Machine-learning estimates, not calculations

Q: What does ML-predicted r2SCAN give for P_C–V_C pair in TaC (Fm-3m) (rock-salt)?
A: The diffusion barrier is 3.91 eV.

Task: estimate the ML-r2SCAN result for vacancy-assisted Ru on Si sites (with V_Si) in NiSi2 (Fm-3m) (fluorite-type).
Answer: long-range migration barrier 2.04 eV

Task: estimate the surrogate r2SCAN result for Sn interstitial in the +2 charge state in Al2O3 (corundum).
Answer: migration barrier 2.49 eV

Task: estimate the surrogate HSE06 result for Cl_int with charge +3 in ZrO2 (tetragonal).
Answer: energy barrier for diffusion (excluding formation) 1.68 eV

Q: What does estimated r2SCAN give for mobile interstitial S, q = -2 in CaF2 (Fm-3m) (fluorite-type)?
A: The activation energy for migration is 0.99 eV.

Q: What does surrogate HSE06 give for mobile interstitial N, q = +1 in ZnTe (F-43m) (zinc-blende)?
A: The kinetic barrier to long-range diffusion is 0.92 eV.

Task: estimate the estimated HSE06 result for interstitial Cu diffusion in Si2N2O (Cmc21) (orthorhombic, charge +2).
Answer: diffusion barrier 0.42 eV

Q: What does ML-estimated r2SCAN give for S atom at an interstitial site, q = 0 in CdTe (F-43m) (zinc-blende)?
A: The energy barrier for diffusion (excluding formation) is 0.57 eV.

Q: What does estimated r2SCAN give for Sb on Zn moving with a neighbouring V_Zn in the +1 charge state in zinc-blende ZnSe?
A: The migration energy is 1.86 eV.

Task: estimate the estimated HSE06 result for the Re_La-V_La pair in charge state -1 in hexagonal La2O3.
Answer: rate-limiting migration barrier 2.37 eV

Task: estimate the ML-estimated HSE06 result for diffusing Mn interstitials [+3] in GaAs (F-43m) (zinc-blende).
Answer: migration barrier 0.94 eV

Task: estimate the ML-estimated r2SCAN result for Ta migration by the interstitial mechanism in SiC (F-43m) (3C, charge +2).
Answer: hopping barrier for long-range diffusion 1.88 eV

Task: estimate the ML-predicted HSE06 result for interstitially diffusing Mo with charge +2 in WSe2 (bulk 2H).
Answer: kinetic barrier to long-range diffusion 1.41 eV

Q: What does estimated HSE06 give for diffusing Fe interstitials carrying total charge 0 in rutile TiO2?
A: The long-range migration barrier is 0.74 eV.

Task: estimate the ML-r2SCAN result for mobile interstitial Cu in the 0 charge state in SiO2 (α-quartz).
Answer: kinetic barrier to long-range diffusion 0.13 eV

Q: What does estimated r2SCAN give for P_i with charge -1 in GeO2 (rutile)?
A: The migration enthalpy is 1.51 eV.

Q: What does ML-predicted r2SCAN give for the interstitial Zr atom, q = +2 in GaN (wurtzite)?
A: The long-range migration barrier is 1.8 eV.

Q: What does ML-estimated HSE06 give for mobile interstitial Pd [+2] in GaSb (zinc-blende)?
A: The migration barrier is 0.59 eV.

Task: estimate the estimated r2SCAN result for Sr migration by the vacancy mechanism in BAs (F-43m) (zinc-blende, on B's site, paired with a vacancy of B, charge +2).
Answer: migration barrier 3.6 eV

Q: What does surrogate r2SCAN give for the Cu_Mg–V_Mg complex [-1] in MgO (rock-salt)?
A: The long-range migration barrier is 2.2 eV.

Q: What does ML-estimated r2SCAN give for Cr in interstitial configuration with charge +3 in Si (diamond-cubic)?
A: The migration barrier is 1.27 eV.

Task: estimate the ML-estimated r2SCAN result for interstitial Sc in charge state +3 in SnO2 (P42/mnm) (rutile).
Answer: diffusion barrier 0.55 eV

Task: estimate the estimated r2SCAN result for Zr(i) with charge +2 in InP (F-43m) (zinc-blende).
Answer: migration barrier 1.48 eV

Task: estimate the ML-predicted r2SCAN result for Ru on interstitial sites in charge state +2 in BN (P63/mmc) (hexagonal).
Answer: migration barrier 0.75 eV